Source of all values: a machine-learned model estimating the named method's output, not calculations or measurements. Some random noise has been added.

Checked the estimated HSE06 binding energy (cost of moving the two defects far apart, all species neutral) for bulk 2H-MoS2 containing the V_Mo defect and Ge at a site normally held by Mo as nearest neighbours and got 0.7 eV.
According to estimated r2SCAN+rVV10, the work of separation (relaxed, with the impurity staying on whichever surface gives the lower energy) for Al2O3(100) (β-gallia structure) covered first with H at 1.20 monolayer coverage and then with Sn(100) (remark: this method failed a lab check: a work of adhesion's change between two substrates) equals about 0.5 J/m².
The estimated r2SCAN+rVV10 data give the relaxed separation energy per unit area for the Sb(0001)/TaN-ended ε-TaN-type TaN(11-21) interface with H at 1.33 monolayer coverage (remark: this method has passed no lab check, and failed one on pairs that react) as 0.7 J/m2.
With exchange and correlation described by estimated HSE06, the pairwise binding energy for the nearest-neighbour pair of As at a site normally held by O and interstitial Mo in HfO2 (P21/c) (remark: all defects neutral) is 3.6 eV.
Estimated HSE06 puts the pairing energy (isolated neutral defects minus neutral pair, positive if bound) for the 1NN complex of Hf occupying one In site with the Ta_i defect in InP at about 0.6 eV.
For the defect-defect binding energy for a complex of substitutional F on the C site and S occupying one C site at nearest-neighbour separation in 3C-SiC (remark: all defects neutral), the estimated HSE06 value is 1.5 eV.
As for a pair of adjacent defects in SiGe, ordered as zinc blende (the real alloy is random) comprising Ni on the Ge sublattice and the Sr-on-Si substitution, the pair binding strength (energy by which the neutral pair lies below its separate neutral constituents) with estimated HSE06 comes out at 1.63 eV.
Property: attachment energy (one extra neutral interstitial joining a neutral cluster, positive if bound); system: the vacancy-centred SbV cluster in Ge (Fd-3m) after capturing the Ti_i defect; estimated HSE06 value: 2.6 eV.
The estimated HSE06 number for the capture energy (drop in energy on adding one neutral interstitial to the neutral cluster) of the S_i defect trapped by the dopant-decorated vacancy Se2V in Si is 3.67 eV.
